Within ML-HSE06 hybrid DFT, AgInHfS3 (space group Cmcm) is found to have a refractive index anisotropy (Δn) of 0.279.
Within ML-r2SCANh, of the electrons alone, at long wavelengths, hexagonal Nd$_4$MnOSe$_6$ (space group No. 186) is found to have a refractive index anisotropy (Δn) of 0.045.
Within ML-HSE06 hybrid DFT, monoclinic Ag$_2$ReO$_3$ (space group No. 14) is found to have a refractive index anisotropy (Δn) of 0.173.
Within ML-r2SCAN+U+rVV10 and HSE06, tetragonal Cs$_3$CoCl$_5$ (space group No. 140) is found to have a refractive index anisotropy (Δn) of 0.009.
rhombohedral LaCr(BO$_3$)$_2$ (space group No. 148) was studied in ML-HSE06 hybrid DFT, where its refractive index anisotropy (Δn) equals 0.095.
tetragonal Cu$_3$SiO$_4$ (space group No. 85) was studied in ML-HSE06 hybrid DFT, where its refractive index anisotropy (Δn) equals 0.157.
Within ML-r2SCAN meta-GGA, tetragonal MgBeSi$_2$P$_4$ (space group No. 82) is found to have a refractive index anisotropy (Δn) of 0.032.
orthorhombic Na$_4$CaI$_6$ (space group No. 55) was studied in ML-r2SCAN and r2SCAN+rVV10, where its refractive index anisotropy (Δn) equals 0.014.
triclinic LiHSn$_2$O$_2$ (space group No. 2) was studied in ML-HSE06 hybrid DFT, where its refractive index anisotropy (Δn) equals 0.258.
triclinic Ag$_4$Hg$_3$Ge$_2$Se$_9$ (space group No. 2) was studied in ML-r2SCAN, of the electrons alone, at long wavelengths, where its refractive index anisotropy (Δn) equals 0.163.
Within ML-r2SCAN meta-GGA, tetragonal CdSnGe$_2$P$_4$ (space group No. 82) is found to have a refractive index anisotropy (Δn) of 0.052.
Within ML-r2SCAN meta-GGA, Sr5V4O15 (space group P-3m1) is found to have a refractive index anisotropy (Δn) of 0.052.
orthorhombic K$_2$CsGaP$_2$ (space group No. 72) was studied in ML-r2SCAN and r2SCAN+rVV10, where its refractive index anisotropy (Δn) equals 0.362.
orthorhombic BeCd$_2$S$_3$ (space group No. 44) was studied in ML-HSE06 hybrid DFT, where its refractive index anisotropy (Δn) equals 0.041.
Within ML-HSEsol, of the electrons alone, at long wavelengths, monoclinic BaAu$_2$HfS$_4$ (space group No. 15) is found to have a refractive index anisotropy (Δn) of 0.261.
Within ML-r2SCAN meta-GGA, monoclinic RbGaCl$_4$ (space group No. 14) is found to have a refractive index anisotropy (Δn) of 0.016.
monoclinic SrMgB$_2$O$_5$ (space group No. 15) was studied in ML-r2SCAN meta-GGA, where its refractive index anisotropy (Δn) equals 0.080.
Within ML-r2SCAN, of the electrons alone, at long wavelengths, Zn2Fe2Te2As3P5 (space group Pcca) is found to have a refractive index anisotropy (Δn) of 0.265.
CsLaZnTe3 (space group Cmcm) was studied in ML-r2SCAN and r2SCAN+rVV10, where its refractive index anisotropy (Δn) equals 0.395.
Within ML-r2SCAN meta-GGA, orthorhombic GeSe (space group No. 40) is found to have a refractive index anisotropy (Δn) of 0.683.
Within ML-HSE06 hybrid DFT, Tl4CdBr6 (space group Pbam) is found to have a refractive index anisotropy (Δn) of 0.047.
monoclinic Ag$_3$MgF$_6$ (space group No. 14) was studied in ML-r2SCAN and HSE06, where its refractive index anisotropy (Δn) equals 0.172.
Within ML-HSE06 hybrid DFT, rhombohedral ordered Mg$_{0.8}$Zn$_{0.2}$Te (space group No. 160) is found to have a refractive index anisotropy (Δn) of 0.013.
cubic SrPd$_3$Si$_4$O$_{12}$ (space group No. 204) was studied in ML-HSE06 hybrid DFT, where its refractive index anisotropy (Δn) equals 0.033.